# Neural-network predictions

ordered Cs1.5Na0.5BeH4 (space group P4/nmm) was studied in ML-r²SCAN, where its hole effective mass m_h* in the (001) plane equals 1.81 mₑ.
Within ML-HSE06+SOC, the junction between AlGaAs (Al content 87.5%) and GaAsP (P content 87.5%), pseudomorphic on GaAs(001) is found to have a predicted bandgap of Al0.875Ga0.125As of 1.98 eV.
As4O14RaRh2 (space group P-1) was studied in ML-r²SCAN, where its predicted derivative of the band gap with respect to ln V equals -2.25 eV.
thallium rubidium rhodium fluoride (TlRbRhF6) (space group P3m1) was studied in ML-r2SCAN shifted to the HSE06 gap, where its refractive index at 589 nm equals 1.67.